Machine-learning estimates, not calculations

Task: estimate the surrogate r2SCAN result for the interstitial B atom carrying total charge 0 in diamond.
Answer: migration enthalpy 1.17 eV

Task: estimate the ML-predicted r2SCAN result for tungsten migration by the interstitial mechanism in InGaAs2 (P-4m2) (ordered zinc-blende, charge +2).
Answer: energy barrier for diffusion (excluding formation) 0.95 eV

Task: estimate the ML-predicted r2SCAN result for Sb migration by the interstitial mechanism in AlAs (F-43m) (zinc-blende, charge -1).
Answer: migration enthalpy 1.04 eV

Q: What does estimated r2SCAN give for Te_int [+6] in Ga2O3 (β-phase)?
A: The diffusion barrier is 2.43 eV.

Q: What does ML-r2SCAN give for interstitial Cu diffusion in Y2O3 (Ia-3) (bixbyite, charge +2)?
A: The energy barrier for diffusion (excluding formation) is 0.87 eV.

Q: What does ML-estimated HSE06 give for the +3 state of Pd atom at an interstitial site in garnet Y3Al5O12?
A: The energy barrier for diffusion (excluding formation) is 1.08 eV.

Task: estimate the estimated r2SCAN result for Ni(i) in charge state +1 in AlN (wurtzite).
Answer: migration barrier 1.01 eV

Q: What does ML-estimated HSE06 give for vacancy-mediated Sn_Cd (V_Cd partner) in the -2 charge state in CdTe (F-43m) (zinc-blende)?
A: The hopping barrier for long-range diffusion is 1.38 eV.

Task: estimate the ML-predicted HSE06 result for Ag on the La site paired with a La vacancy carrying total charge -5 in La2O3 (P-3m1) (hexagonal).
Answer: diffusion barrier 1.4 eV

Task: estimate the ML-predicted r2SCAN result for Sb substituting Ti and migrating via a Ti vacancy in rock-salt TiC.
Answer: diffusion barrier 5.17 eV

Q: What does estimated r2SCAN give for N migration by the interstitial mechanism in Sc2O3 (Ia-3) (bixbyite, charge +1)?
A: The rate-limiting migration barrier is 1.63 eV.

Q: What does surrogate HSE06 give for Hf_int(+3) in GaAs (F-43m) (zinc-blende)?
A: The migration barrier is 1.9 eV.

Q: What does estimated HSE06 give for Mg_Si + V_Si complex in the -2 charge state in SiC (4H)?
A: The activation energy for migration is 3.87 eV.

Task: estimate the ML-r2SCAN result for Sn_Ca–V_Ca pair in the 0 charge state in CaF2 (Fm-3m) (fluorite-type).
Answer: migration energy 2.11 eV

Q: What does estimated r2SCAN give for W_Zn–V_Zn pair carrying total charge -2 in zinc-blende ZnTe?
A: The diffusion barrier is 1.53 eV.

Task: estimate the ML-HSE06 result for Ru interstitial [+1] in GaP (F-43m) (zinc-blende).
Answer: hopping barrier for long-range diffusion 0.87 eV

Q: What does ML-predicted r2SCAN give for vacancy-assisted Te on O sites (with V_O) in the 0 charge state in α-Al2O3?
A: The kinetic barrier to long-range diffusion is 4.92 eV.

Q: What does ML-predicted r2SCAN give for interstitial Ni with charge 0 in tetragonal SrTiO3?
A: The migration enthalpy is 1.27 eV.

Task: estimate the ML-estimated r2SCAN result for Si_Zn bound to a nearest-neighbour Zn vacancy [0] in zinc-blende ZnS.
Answer: migration enthalpy 1.94 eV

Task: estimate the ML-r2SCAN result for interstitially diffusing Sn with charge +2 in TiO2 (anatase).
Answer: migration barrier 1.22 eV

Task: estimate the estimated r2SCAN result for Bi_i with charge +5 in ZrSiO4 (I41/amd) (zircon-type).
Answer: migration barrier 1.47 eV

Task: estimate the ML-estimated HSE06 result for Pd on interstitial sites with charge +1 in GaN (wurtzite).
Answer: hopping barrier for long-range diffusion 0.69 eV

Task: estimate the estimated HSE06 result for diffusing N interstitials carrying total charge +5 in monoclinic ZrO2.
Answer: migration barrier 1.73 eV

Task: estimate the ML-r2SCAN result for the +2 state of mobile interstitial Cr in BeO (wurtzite).
Answer: diffusion barrier 1.9 eV